Calculated results with some random noise added

{"formula": "α-quartz SiO2", "sg": "P3221", "case": "one Ga atom in place of a host Si atom as a nearest neighbour of K at an interstitial site", "xc": "approximate HSE06", "remark": "the host may rearrange around Ga_Si–K_i(-2); some electrons of Ga_Si–K_i(-2) may be the host's own; the host may rearrange around K_i(-1)", "energy released by the reaction Ga_Si(-1) + K_i(-1) → Ga_Si–K_i(-2) [eV]": 0.78}
{"formula": "polar orthorhombic HfO2", "sg": "Pca21", "case": "N on O's site next to Sr on Hf's site", "xc": "approximate HSE06", "ε(0/-1) measured down from the conduction band edge [eV]": 3.77}
{"formula": "hexagonal La2O3", "case": "vacancy on the O sublattice next to Sr at a site normally held by La", "xc": "approximate HSE06", "binding energy (positive if they attract) (Sr_La(-1) + v_O(0) → Sr_La–v_O(-1)) [eV]": 0.09}
{"formula": "bulk hexagonal BN", "case": "Si on B's site next to a vacancy of N", "xc": "approximate HSE06", "remark": "Si_B–v_N(0) has rearranged away from the named sites", "0/-1 ionization level above the VBM [eV]": 3.65}
{"formula": "beta-Ga2O3", "sg": "C2/m", "case": "complex of Al substituting for Ga and In in place of one Ga atom", "xc": "approximate HSE06", "energy released by the reaction Al_Ga(0) + In_Ga(0) → Al_Ga–In_Ga(0) [eV]": 0.07}
{"formula": "CdTe", "sg": "F-43m", "case": "Te-site As with an adjacent Te vacancy, q = +1, zinc-blende", "xc": "approximate r2SCAN", "migration energy (in all three dimensions) [eV]": 1.75}
{"formula": "4H-SiC", "case": "nearest-neighbour pair of the C monovacancy and a vacancy left by a missing Si atom", "xc": "approximate HSE06", "remark": "v_Si can rearrange into a lower defect", "pair binding energy (v_C(0) + v_Si(-1) → v_C–v_Si(-1)) [eV]": 3.48}
{"formula": "diamond cubic Si", "case": "complex of C substituting for Si and a Zn atom occupying a Si site", "xc": "approximate HSE06", "binding energy of the neutral pair [eV]": 0.69}
{"formula": "w-AlN", "case": "first-neighbour pair formed by a single Ga atom replacing Al and an extra H atom between lattice sites", "xc": "approximate HSE06", "binding energy (positive if they attract) (between neutral defects) [eV]": -0.07}
{"formula": "diamond", "case": "substitutional B on the C sublattice next to a C vacancy", "xc": "approximate HSE06", "remark": "B_C–v_C(-3) may not be converged", "binding energy (positive if they attract) (B_C(-1) + v_C(-2) → B_C–v_C(-3)) [eV]": -1.14}
{"formula": "quartz-type GeO2", "case": "Al on Ge's site next to Si on Ge's site", "xc": "approximate HSE06", "thermodynamic 0/-1 level above the valence band [eV]": 1.47}
{"formula": "LaAlO3", "case": "+1 state of Ru interstitial, rhombohedral, unpaired electrons: 1", "xc": "approximate r2SCAN", "migration energy (in all three dimensions) [eV]": 2.06}
{"formula": "bixbyite Y2O3", "case": "Ge-on-Y substitution in the first coordination shell of a vacant O site", "xc": "approximate HSE06", "-2/-3 ionization level above the VBM [eV]": 5.13}
{"formula": "HfZrO4", "sg": "Pc", "case": "Al_Hf substitution next to substitutional silicon on the hafnium sublattice, an ordered alloy", "xc": "approximate HSE06", "remark": "the host may rearrange around Al_Hf–Si_Hf(+1)", "transition level above valence band (+1/0) [eV]": 0.44}
{"formula": "wurtzite GaN", "case": "nearest-neighbour configuration of As substituting for N and Cd at a site normally held by Ga", "xc": "approximate HSE06", "remark": "As_N–Cd_Ga can rearrange into a lower defect", "complex binding energy, As_N(0) + Cd_Ga(-1) → As_N–Cd_Ga(-1) [eV]": -0.16}
{"formula": "alpha-Al2O3", "case": "nearest-neighbour pair of Ga occupying one Al site and one O atom in an interstitial position", "xc": "approximate HSE06", "remark": "the host may rearrange around Ga_Al–O_i(+2); the host may rearrange around O_i(+2)", "binding energy when E_F lies at the valence band's top [eV]": 0.07}